Machine-learning estimates, not calculations

crystal & space group & case & method & remark & result \\
\hline
Ge & - & Au_Ge bound to a nearest-neighbour Ge vacancy in charge state +1, diamond-cubic & ML-predicted HSE06 & - & migration barrier 0.95 eV \\
C-type Y2O3 & - & Cd on Y's site next to Si on Y's site & ML-estimated HSE06 & shallow levels aren't counted & thermodynamic -2/-4 level above the valence band 5.57 eV \\
c-Si & - & single Cu interstitial next to the Ag_Si substitutional defect & ML-predicted HSE06 & shallow levels aren't counted & transition level for +1/0 relative to the VBM 0.41 eV \\
monoclinic ZrO2 & - & Ta_Zr substitutional defect adjacent to an extra Cr atom between lattice sites & ML-predicted HSE06 & shallow levels aren't counted & E(+3/+2) − E_VBM 2.57 eV \\
wurtzite aluminium nitride & P6$_3$mc, hexagonal & pair made of a Ca atom occupying an Al lattice site and a vanadium interstitial defect & estimated hybrid DFT (HSE06) & shallow levels aren't counted & (1+/0) level's depth below the conduction band minimum 2.28 eV \\
theta-Al2O3 & C2/m & Sr_Al substitutional defect paired with a single C atom replacing Al at nearest-neighbour distance & ML-predicted HSE06 & - & binding energy (positive if they attract) (C_Al(+1) + Sr_Al(-1) → C_Al–Sr_Al(0)) 1.33 eV \\
zinc-blende GaAs & - & interstitial F next to a Li_i interstitial & ML-HSE06 & - & binding energy for all-neutral constituents 1.79 eV \\
monoclinic HfO2 & P21/c & Li_Hf substitutional defect directly beside the V_O defect & estimated HSE06 & - & binding energy (positive if they attract) (between neutral defects) 6.77 eV \\
rutile SnO2 & - & In_Sn-Ti_Sn complex & ML-predicted HSE06 & shallow levels aren't counted & ε(+1/0) − E_V 0.45 eV \\
sinoite (Si2N2O) & - & Na occupying one Si site next to an extra C atom between lattice sites & estimated HSE06 & shallow levels aren't counted & E_C − ε(-1/-2) 3.49 eV \\
Cu2O & Pn-3m & Re atom occupying a Cu site paired with a Cu vacancy & ML-HSE06 & - & binding energy (attraction positive) for Re_Cu(+1) + v_Cu(-1) → Re_Cu–v_Cu(0) 0.81 eV \\
α-quartz SiO2 & - & substitutional Zn on the Si site and Ga occupying one O site side by side & ML-HSE06 & shallow levels aren't counted & thermodynamic 0/-1 level above the valence band 3.97 eV \\